| Formula | Space group | Case | Method | Remark | Result |
|---|---|---|---|---|---|
| Pd5Au6Zn | Cmmm | - | ML-r²SCAN | - | predicted bandgap energy 0.00 eV |
| Zn6SiGe2O12 | Amm2, orthorhombic | P on the Si site | ML-HSE | further charges may be stable | transition level ε(0/+1) measured from the VBM 3.93 eV |
| Lu3FeO | Pm-3m, cubic | - | ML-GGA-PBEsol | - | bulk resistivity at room temperature 51 μΩ-cm |
| Nb4GaAsC2 | P4/n, tetragonal | (121)-oriented surface | ML-r²SCAN | - | work function φ 3.89 eV |
| Mg8Ta5N5 | I4/m, tetragonal | - | ML-GGA-PBEsol | - | bulk resistivity at room temperature 25.2 μΩ-cm |
| hexagonal GaN (10-10)/KAlF4 (001) interface | - | - | ML-r2SCAN+rVV10 with HSE06 band edges | - | Ev(GaN) - Ev(KAlF4) 1.86 eV |
| β-(Al0.375Ga0.625)2O3–β-Al0.25In0.25Ga1.5O3 heterointerface (substrate: β-Al0.5Ga1.5O3(−201)) | - | - | an ML model of a dielectric-dependent hybrid with spin–orbit coupling | this method failed a lab check | Ec(β-Al0.25In0.25Ga1.5O3) - Ec(β-Al0.75Ga1.25O3) -0.52 eV |
| ZnZrTe3 | R3m | - | ML-r2SCAN+rVV10 | - | ħω_p 0.86 eV |
| Al2WSe4 | P-62m, hexagonal | (11-20)-oriented surface | ML-r2SCAN+rVV10 | - | specific surface energy 1.01 J m⁻² |
| amorphous W60Cr31Nb9 | - | - | ML-r²SCAN | a learned potential made the glass | density ρ 15.04 g/cc |
| TbMgSi | P4/nmm, tetragonal | - | ML-r²SCAN | 4f levels left out | predicted bandgap energy 0.00 eV |
| Sc2S3O12 | Pbcn, orthorhombic | Sc-on-S antisite defect, in the growth that favours it most | ML-r2SCAN with HSE06 band edges | further charges may be stable | defect formation enthalpy with the Fermi energy at midgap 3.90 eV |
| Li4Al3NbO8 | P63/mmc, hexagonal | - | ML-r²SCAN | - | effective mass of holes 1.59 m0 |
| melt-quenched amorphous Co72B24Si4 | - | - | ML-r²SCAN | a learned potential made the glass | density ρ 8.07 g/cc |
| RbMnHP3O10 | C2/c, monoclinic | (010)-oriented surface, from the bulk band edges | ML-HSE | - | ionization potential 8.17 eV |
| Cs6GaO8 | Fm-3m, cubic | (110)-oriented surface | an ML model of the study of adsorption in HSE06 (starting from r2SCAN's structures) | - | HSE06 ΔE_ads(S) -0.81 eV |